These calculated values have been blurred a little, so none is exact

formula & space group & system & theory & remark & result \\
\hline
SrTiO3 & I4/mcm & S migration by the interstitial mechanism, tetragonal, charge 0 & approximate r2SCAN & - & 3D migration barrier 0.94 eV \\
carbon (C) & Fd-3m & vacancy (VC) & approximate HSE06 & - & double donor level (2+/+) below E_c 4.95 eV \\
CaF2 & Fm-3m & Na on Ca's site & approximate HSE06 & - & donor level (+/0) below E_c 8.93 eV \\
disilicon dinitride oxide (Si2N2O) & Cmc2_1 & Si-site B (BSi) & approximate HSE06 & - & donor level (+/0) above E_v 0.58 eV \\
ordered Hf0.5Zr0.5O2 & Pc & complex of Hf-site Ti and a H interstitial defect (Ti_{Hf}–H_{i}), ordered alloy phase & approximate HSE06 & - & triple acceptor level (2-/3-) above E_v 5.66 eV \\
cubic Sc2O3 & Ia-3 & F on O's site next to N on O's site & approximate HSE06 & - & donor level (+/0) above E_v 1.86 eV \\
AlN & P63mc & Mn migration by the interstitial mechanism, wurtzite, charge +2, unpaired electrons: 5 & approximate HSE06 & - & migration barrier in the (0 0 1) plane 1.18 eV \\
IGZO (InGaZnO4) & P2/m & complex of Zn-site Al and Zn-site Mg (AlZn–MgZn), ordered alloy phase & approximate HSE06 & - & E_bind (neutral defects, energy released on pairing) 0.66 eV \\
gallium arsenide (GaAs) & - & complex of Ga-site B and Ga-site Sn (BGa–SnGa) & approximate HSE06 & - & E_bind (B_{Ga}^0 + Sn_{Ga}^+ -> (B_{Ga}-Sn_{Ga})^+, energy released on pairing) 0.55 eV \\
4H-silicon carbide & P6_3mc & complex of a Si-on-C antisite and Si-site vanadium & approximate HSE06 & - & E_bind (Si_{C}^0 + vanadium_{Si}^0 -> (Si_{C}-vanadium_{Si})^0, energy released on pairing) 0.97 eV \\
ferroelectric orthorhombic hafnium oxide & - & complex of Hf-site Si and the O self-interstitial (Si_{Hf}–O_{i}) & approximate HSE06 & - & E_bind (neutral defects, energy released on pairing) 1.1 eV \\
m-zirconia & - & complex of Zr-site Si and the O self-interstitial (Si_{Zr}–O_{i}) & approximate HSE06 & the host may rearrange around Si_Zr–O_i(+2) & double donor level (2+/+) above E_v 1.18 eV \\
bixbyite yttrium oxide & - & complex of O-site N and an Y vacancy defect (NO–VY) & approximate HSE06 & - & transition level (0/3-) below E_c 2.92 eV \\
sapphire (alumina) & - & complex of O-site F and Al-site Zn (FO–ZnAl) & approximate HSE06 & - & E_bind (Fermi level at the valence band maximum, energy released on pairing) -0.21 eV \\
magnesium oxide (MgO) & - & oxygen divacancy (VO–VO) & approximate HSE06 & - & E_bind (Vac_{O}^+ + Vac_{O}^+ -> (Vac_{O}-Vac_{O})^2+, energy released on pairing) -0.07 eV \\
zircon-type ZrSiO4 & - & S diffusing interstitially, doubly negative & approximate HSE06 & In r2SCAN a form with the displaced host atom further from the guest, or the host further rearranged, lies up to 0.7 eV below the lowest compact form & E_mig along [0 0 1] 0.15 eV \\
rhodium (Rh) & - & diffusion of Rh-site Au via Rh vacancies & approximate r2SCAN & - & 3D migration barrier 1.89 eV \\
gallium nitride (GaN) & - & complex of Ga-site In and a F interstitial defect (In_{Ga}–F_{i}) & approximate HSE06 & In_Ga–F_i(+1) is lower with its parts further apart; In_Ga–F_i can rearrange into a lower defect; the host may rearrange around In_Ga–F_i(+1) & transition level (+/-) above E_v 0.66 eV \\
2H-tungsten diselenide & - & complex of Se-site O and a W vacancy defect (OSe–VW) & approximate HSE06 & - & acceptor level (0/-) above E_v 1.08 eV \\
anatase titanium dioxide & - & S diffusing interstitially, doubly positive & approximate r2SCAN & - & 3D migration barrier 1.19 eV \\
α-quartz silica & P3_221 & complex of Si-site Hf and Si-site Zr (HfSi–ZrSi) & approximate HSE06 & - & E_bind (Hf_{Si}^0 + Zr_{Si}^0 -> (Hf_{Si}-Zr_{Si})^0, energy released on pairing) -0.13 eV \\
SnO2 & P42/mnm & Ta migration by the interstitial mechanism, rutile, charge +3 & approximate r2SCAN & At the lowest form or the saddle a carrier is only weakly bound, and spreads over much of the supercell & migration barrier in the (0 0 1) plane 1.4 eV \\
silicon (Si) & - & S–vacancy pair (SSi–VSi) & approximate HSE06 & - & E_bind (S_{Si}^+ + Vac_{Si}^0 -> (S_{Si}-Vac_{Si})^+, energy released on pairing) 2.62 eV \\
zinc-blende Si0.5Ge0.5 & F-43m & complex of Si-site B and a F interstitial defect (B_{Si}–F_{i}), ordered alloy phase & approximate HSE06 & B_Si–F_i(0) can rearrange into a lower defect; B_Si–F_i can rearrange into a lower defect & transition level (0/2-) above E_v 0.56 eV \\
zinc oxide (ZnO) & - & complex of a Zn vacancy defect and a H interstitial defect (Vac_{Zn}–H_{i}) & approximate HSE06 & - & donor level (+/0) above E_v 0.63 eV \\
silver (Ag) & - & diffusion of Ag-site Co via Ag vacancies & approximate r2SCAN & - & 3D migration barrier 0.73 eV \\
Ge & Fd-3m & Mn migration by the interstitial mechanism, diamond-cubic, charge +2, unpaired electrons: 5 & approximate r2SCAN & - & 3D migration barrier 0.67 eV \\
cuprite cuprous oxide & - & complex of Cu-site Mg and an O vacancy defect (MgCu–VO) & approximate HSE06 & Mg_Cu–v_O(+1) has rearranged away from the named sites; Mg_Cu–v_O(0) has rearranged away from the named sites & donor level (+/0) above E_v 0.7 eV \\
α-quartz germanium dioxide & P3_121 & complex of O-site N and Ge-site Y (NO–YGe) & approximate HSE06 & N_O–Y_Ge(+3) can rearrange into a lower defect; N_O–Y_Ge(+3) may not be converged; N_O–Y_Ge can rearrange into a lower defect; the host may rearrange around N_O–Y_Ge(+2); a lower state of N_O–Y_Ge(+3) may be missing & triple donor level (3+/2+) above E_v 0.03 eV \\